monoclinic ZnSrS2(011) surface [P21/c]; ML-r2SCAN; ionization energy: 5.3 eV
CoAuAl2 [P4/mmm], (113) surface; ML-r2SCAN; work function: 4.6 eV
FeV on amorphous HfSiO4; ML-r2SCAN (remark: a learned potential made the glass; this method failed a lab check); effective work function: 4.1 eV
cubic LaMg(100) on top of cubic ScN(100); ML-r2SCAN+rVV10 with HSE06 band edges (remark: this method failed a lab check); electron barrier: -0.1 eV